Rough figures, taken from calculations and perturbed at random

baddeleyite-type HfO2, nearest-neighbour configuration of interstitial H and substitutional Sn on the Hf site | approximate HSE06 | ε(-1/-3) referenced to the valence band edge 4.67 eV
diamond cubic Si, Se-on-Si substitution adjacent to the S_Si substitutional defect | approximate HSE06 | complex binding energy with E_F at the valence band's top 0.88 eV
α-quartz SiO2, C on the Si site paired with an extra, interstitial Cu atom | approximate HSE06 (remark: C_Si–Cu_i(-2) can rearrange into a lower defect; the host may rearrange around C_Si–Cu_i(-2); some electrons of C_Si–Cu_i(-2) may be the host's own; C_Si–Cu_i can rearrange into a lower defect; the host may rearrange around Cu_i(-1)) | energy released by the reaction C_Si(0) + Cu_i(-1) + e⁻ → C_Si–Cu_i(-2) 1.55 eV
beta-Ga2O3 (C2/m), In substituting for Ga beside Al on the Ga site | approximate HSE06 | complex binding energy with E_F at the host's own trapped hole's level -0.14 eV